Neural-network predictions for known or invented materials

When CdAlSiAs3 (P2_1) is calculated with ML-HSE06, the high-frequency dielectric constant is 10. When PdSb2O6 (P-31m) is calculated with ML-HSE06, on the structure from r2SCAN, the high-frequency dielectric constant (HSE06) is 4.3. We ran ML-HSE06 on Ga2CuO4 (I4/mmm) and found that its high-frequency dielectric constant is 4.0. We ran ML-r2SCAN on ordered K0.5Na0.5InS2 (R-3m) and found that its clamped-ion permittivity ε∞ computed with the r2SCAN functional is 5.2. We ran ML-r2SCAN on BeSO4 (P3_121) and found that its clamped-ion permittivity ε∞ computed with the r2SCAN functional is 2.4. When CoSbAsO6 (P-31c) is calculated with ML-r2SCAN, the clamped-ion permittivity ε∞ computed with the r2SCAN functional is 4.2. We ran ML-r2SCAN on Al2GeS (I-42d) and found that its clamped-ion permittivity ε∞ computed with the r2SCAN functional is 9. We ran ML-HSE06 on SrMg2Fe6O12 (Pm) and found that its high-frequency dielectric constant is 4.8. When Mg10Pd2Pb3O20 (P-3m1) is calculated with ML-HSE06, the high-frequency dielectric constant is 4.1. When Rb2Li9ScSb2O12 (P-42_1c) is calculated with ML-r2SCAN, the high-frequency dielectric constant is 3.1. We ran ML-HSE06 on CaY2HfSe6 (C2/c) and found that its high-frequency dielectric constant is 6.3. When Mn2InF5 (P2_1) is calculated with ML-r2SCAN+U and HSE06, the high-frequency dielectric constant is 2.8. When MgSe (Pa-3) is calculated with ML-HSE06, the high-frequency dielectric constant is 4.8. We ran ML-HSE06 on Sn2RuSe6 (P3m1) and found that its high-frequency dielectric constant is 11. When Ba2TiSn2O8 (C2/m) is calculated with ML-HSE06, the high-frequency dielectric constant is 3.6. When Na4OIBr (I4mm) is calculated with ML-r2SCAN, the clamped-ion permittivity ε∞ computed with the r2SCAN functional is 3.0.